These calculated values have been blurred a little, so none is exact.

Here the energy of segregation to the interface from within Si₀.₂₅Ge₀.₇₅ for N in place of Ge or Si at the interface of Ge on Si0.25Ge0.75(001) (1.59×10¹⁴ per cm²) (remark: another sort of site lies lower; the alloy is an ordered stand-in) is given by approximate r²SCAN as 0.0 eV.
For the Bi-on-N substitutional defect at the interface of AlN on (0001)-oriented GaN (at a coverage of 0.71 × 10¹⁴ atoms cm⁻²), approximate r²SCAN gives the energy of segregation to the interface from within AlN as about -1.8 eV.
Approximate HSE06 puts the energy change on moving the impurity from bulk germanium to the interface for Ge on (001)-oriented Si₀.₂₅Ge₀.₇₅ with Zn occupying Ge or Si lattice sites at the interface (at a coverage of 1.59 × 10¹⁴ atoms cm⁻²) (remark: the alloy is an ordered stand-in) at about 0.1 eV.
The energy change on moving the impurity from bulk silicon to the interface that approximate HSE06 assigns to Zn_Si at the GaP/Si(001) heterointerface (at a coverage of 1.69 × 10¹⁴ atoms cm⁻²) is about -1.0 eV.
In the approximate r²SCAN description of the Si₀.₇₅Ge₀.₂₅/Si(001) interface containing Br interstitials (at a coverage of 0.84 × 10¹⁴ atoms cm⁻²) (remark: the alloy is an ordered stand-in), the energy change on moving the impurity from bulk silicon to the interface is about -0.1 eV.
Turning to the P-on-As substitutional defect at the interface of Al₀.₅Ga₀.₅As on (001)-oriented GaAs (at a coverage of 0.78 × 10¹⁴ atoms cm⁻²), the approximate r²SCAN energy of segregation to the interface from within Al₀.₅Ga₀.₅As amounts to 0.0 eV.
In the approximate r²SCAN description of scandium incorporated on aluminum, gallium or indium sites at the interface between In₀.₅Al₀.₅As and the In₀.₅Ga₀.₅As(001) substrate (at a coverage of 1.44 × 10¹⁴ atoms cm⁻²), the energy of segregation to the interface from within In₀.₅Al₀.₅As is about 0.04 eV.
The approximate r²SCAN energy of segregation to the interface from within Al₀.₅Ga₀.₅As for the O-on-As substitutional defect at the interface of Al₀.₅Ga₀.₅As on (001)-oriented GaAs (at a coverage of 1.56 × 10¹⁴ atoms cm⁻²) is 0.0 eV.
The approximate r²SCAN result for the energy change on moving the impurity from bulk silicon to the interface of Pb in place of Si at the interface of GaP on Si(001) (1.69×10¹⁴ per cm²) is about -0.2 eV.
With exchange and correlation described by approximate r²SCAN, the energy change on moving the impurity from bulk germanium to the interface for substitutional Sb on Ge or Si sites at the Ge/Si(110) interface (at a coverage of 1.59 × 10¹⁴ atoms cm⁻²) is about 0.0 eV.
Approximate HSE06 energy of segregation to the interface from within GaAs for Be in place of Al or Ga at the interface of Al0.25Ga0.75As on GaAs(001) (1.56×10¹⁴ per cm²): 0.0 eV.
